ML-r²SCAN shifted to the HSE06 gap gives Ba<sub>2</sub>CuUO<sub>6</sub> (I4/m) an index of refraction at 589 nm for light polarized perpendicular to the c-axis of 2.18.